Machine-learning estimates, not calculations

Q: What does ML-predicted HSE give for Al on Hf's site next to interstitial Na in HfO2 in Pca21?
A: The complex binding energy ((Al_Hf-Na_i)′ from Al_Hf′ + Na_i×, > 0 is attractive) is 0.71 eV.